| crystal | space group | functional | predicted onset above band gap [eV] |
|---|---|---|---|
| Si4C4O13 | C2 | ML-r2SCAN+U shifted to the HSE06 gap | 0.098 |
| Sc2NiPtAs2 | Pm | ML-r2SCAN shifted to the HSE06 gap with spin–orbit coupling | 0.284 |
| Cs6SnTe2WO4 | P-3m1 | ML-r2SCAN+rVV10 shifted to the HSE06 gap | 0.205 |
| LiH2F3 | Pnma | ML-r2SCAN shifted to the HSE06 gap | 0.164 |
| chalcopyrite silver gallium ditelluride | - | ML-r2SCAN shifted to the HSE06 gap | 0.123 |
| Sr2CoWO6 | C2/m | ML-r2SCAN+U shifted to the HSE06 gap | 0.373 |
| MnLu2Se2S2 | Cm | ML-r2SCAN shifted to the HSE06 gap | 0.613 |
| KSbSe3 | P-1 | ML-r2SCAN+rVV10 shifted to the HSE06 gap | 0.193 |